{"formula": "InRhCl6", "sg": "C2, no. 5", "xc": "ML-r²SCAN+rVV10", "density of states effective mass for electrons [mₑ]": 6.8}
{"formula": "CuP3", "sg": "I41/amd, no. 141", "xc": "ML-r²SCAN+rVV10", "density of states effective mass for electrons [mₑ]": 0.89}
{"formula": "BaPtF6", "sg": "Pmn21", "xc": "ML-DFT-r2SCAN", "density of states effective mass for electrons [mₑ]": 8.2}
{"formula": "ordered CaI1.5Cl0.5", "sg": "P-3m1, no. 164", "xc": "ML-r²SCAN+rVV10", "density of states effective mass for electrons [mₑ]": 1.63}
{"formula": "Na2MgZrSe4", "sg": "P2/m, no. 10", "xc": "ML-DFT-r2SCAN", "density of states effective mass for electrons [mₑ]": 0.93}
{"formula": "Li2Yb5O4(AlO3)3", "sg": "P21/m, no. 11", "xc": "ML-DFT-r2SCAN", "density of states effective mass for electrons [mₑ]": 20.9}
{"formula": "K2CePtSe2Cl4F3", "sg": "P-1", "xc": "ML-r²SCAN+rVV10", "density of states effective mass for electrons [mₑ]": 6.3}
{"formula": "Sr5LaMn2O10", "sg": "P4, no. 75", "xc": "ML-r²SCAN+U", "density of states effective mass for electrons [mₑ]": 5.7}
{"formula": "Y2SiO4(CO3)", "sg": "R3, no. 146", "xc": "ML-DFT-r2SCAN", "density of states effective mass for electrons [mₑ]": 3.9}
{"formula": "Cs2MnBr5", "sg": "P4/mmm, no. 123", "xc": "ML-r²SCAN+U+rVV10", "density of states effective mass for electrons [mₑ]": 3.6}
{"formula": "Li3Ba2TaN4", "sg": "Pnnm, no. 58", "xc": "ML-DFT-r2SCAN", "density of states effective mass for electrons [mₑ]": 1.67}
{"formula": "Sc3AlTe6", "sg": "R3, no. 146", "xc": "ML-DFT-r2SCAN", "density of states effective mass for electrons [mₑ]": 1.64}